At the ML-r2SCAN level, Ba4SrIr (space group C2/c) shows a wavelength of the reflectance dip of 443 nm. At the ML-r2SCAN level, monoclinic Y2AuPt4Ge3 (space group Cm) shows a wavelength of the reflectance dip of 471 nm. According to ML-r2SCAN, hexagonal Nb3Rh2AuIn3 (space group P-62m) has a wavelength of the reflectance dip of 474 nm. According to ML-r2SCAN, HfSn2Si2 (space group P4/nmm) has a wavelength of the reflectance dip of 480 nm.